Machine-learning estimates, not calculations

Formula & Functional & Remark & Result \\
\hline
film of CuPd(110) on TiAl-terminated Ti3AlC(111) & surrogate r2SCAN+rVV10 & this method has passed no lab check, and failed one on pairs that react & reversible work per unit area to separate the interface into two free surfaces 4.4 J/m2 \\
HfSi2(010)/Nb3Au(100) junction & surrogate r2SCAN+rVV10 & - & work per unit area to separate the interface into two free surfaces 4.79 J/m2 \\
HfB2(10-11)/LuIr2(110) junction & surrogate r2SCAN+rVV10 & - & work per unit area to separate the interface into two free surfaces 4.47 J/m2 \\
F-43m BAs(100) on F-43m YPtSb(100) & surrogate r2SCAN+rVV10 & - & work per unit area to separate the interface into two free surfaces 1.75 J/m2 \\
ZrW2(100)/MgSiAs2(001) junction & surrogate r2SCAN+rVV10 & this method failed a lab check: work of separation & work per unit area to separate the interface into two free surfaces 3.39 J/m2 \\
C2/m TaAs2(20-1) on Fm-3m HfC(100) & surrogate r2SCAN+rVV10 & - & work per unit area to separate the interface into two free surfaces 1.36 J/m2 \\
Ti2N(210)/Zr(10-10) junction & surrogate r2SCAN+rVV10 & - & work per unit area to separate the interface into two free surfaces 3.94 J/m2 \\
Co2MnGa(110)/PdTe(10-11) junction & surrogate r2SCAN+rVV10 & - & work per unit area to separate the interface into two free surfaces 2.33 J/m2 \\
LuPd(110)/AgAlO2(10-10) junction & surrogate r2SCAN+rVV10 & this method failed a lab check: work of separation & work per unit area to separate the interface into two free surfaces 2.02 J/m2 \\
Na(110)/PtCoO2(01-12) junction & surrogate r2SCAN+rVV10 & - & work per unit area to separate the interface into two free surfaces 1.5 J/m2 \\
Sr(001) on BaO-ended BaSnO3(001) (cubic perovskite structure) & surrogate r2SCAN+rVV10 & this method failed a lab check: a work of adhesion's change between two substrates & reversible work per unit area to separate the interface into two free surfaces 0.88 J/m2 \\
Au(111)/KLuS2(0001) junction & surrogate r2SCAN+rVV10 & this method failed a lab check: work of separation & work per unit area to separate the interface into two free surfaces 0.46 J/m2 \\
LaH2(111)/Ta6S(001) junction & surrogate r2SCAN+rVV10 & - & work per unit area to separate the interface into two free surfaces 2.1 J/m2 \\
Ti2InN(0001)/NbSe2(0001) junction & surrogate r2SCAN+rVV10 & - & work per unit area to separate the interface into two free surfaces 2.96 J/m2 \\
V3Sn(100)/ThNi2(0001) junction & surrogate r2SCAN+rVV10 & - & work per unit area to separate the interface into two free surfaces 4.43 J/m2 \\
Ti(0001)/K2SiF6(110) junction & surrogate r2SCAN+rVV10 & this method failed a lab check: work of separation & work per unit area to separate the interface into two free surfaces 0.5 J/m2 \\
P63/mmc Mg(10-10) on P213 PdGa(110) & surrogate r2SCAN+rVV10 & - & work per unit area to separate the interface into two free surfaces 2.48 J/m2 \\
NbC(100)/CuAu(101) junction & surrogate r2SCAN+rVV10 & - & work per unit area to separate the interface into two free surfaces 1.99 J/m2 \\
film of Ru(0001) on MgCO3(10−14) & surrogate r2SCAN+rVV10 & this method failed a lab check: a work of adhesion's change between two substrates & reversible work per unit area to separate the interface into two free surfaces 0.7 J/m2 \\
Pm-3m TiTc(110) on P63/m Nb3Te4(10-10) & surrogate r2SCAN+rVV10 & - & work per unit area to separate the interface into two free surfaces 2.12 J/m2 \\
Nb2C(100)/B(01-12) junction & surrogate r2SCAN+rVV10 & this method failed a lab check: work of separation & work per unit area to separate the interface into two free surfaces 4.16 J/m2 \\
Mn5Ge3(10-10)/AlAs(110) junction & surrogate r2SCAN+rVV10 & this method failed a lab check: work of separation & work per unit area to separate the interface into two free surfaces 1.34 J/m2 \\
P6/mmm VB2(10-12) on Fm-3m RbH(110) & surrogate r2SCAN+rVV10 & this method failed a lab check: work of separation & work per unit area to separate the interface into two free surfaces 1.54 J/m2 \\
SrTiO3(110)/Sr2B2O5(100) junction & surrogate r2SCAN+rVV10 & - & work per unit area to separate the interface into two free surfaces 0.92 J/m2 \\
Pd16S7(110)/CoAl(110) junction & surrogate r2SCAN+rVV10 & - & work per unit area to separate the interface into two free surfaces 3.09 J/m2 \\
PdGe(011)/Ru4Si3(001) junction & surrogate r2SCAN+rVV10 & - & work per unit area to separate the interface into two free surfaces 2.53 J/m2 \\
LaRh2(100)/Ru(10-10) junction & surrogate r2SCAN+rVV10 & - & work per unit area to separate the interface into two free surfaces 3.97 J/m2 \\
Pd3S(001)/TiGa3(101) junction & surrogate r2SCAN+rVV10 & - & work per unit area to separate the interface into two free surfaces 3.12 J/m2 \\
V3Sn(110)/cubic C(110) junction & surrogate r2SCAN+rVV10 & this method failed a lab check: work of separation & work per unit area to separate the interface into two free surfaces 6.02 J/m2 \\
RbAlF4(001)/LaBO3(101) junction & surrogate r2SCAN+rVV10 & - & work per unit area to separate the interface into two free surfaces 0.42 J/m2 \\
MgAu(100)/LaTe(100) junction & surrogate r2SCAN+rVV10 & - & work per unit area to separate the interface into two free surfaces 1.64 J/m2 \\
TiSb2(110)/cubic La(111) junction & surrogate r2SCAN+rVV10 & - & work per unit area to separate the interface into two free surfaces 2.34 J/m2 \\